crystal	symmetry	functional	r2SCAN-BTE orientationally averaged lattice thermal conductivity at 300 K in the isotopically pure limit [W m-1 K-1]
ZnGaAlO4	Imma, #74	ML-r2SCAN	24.9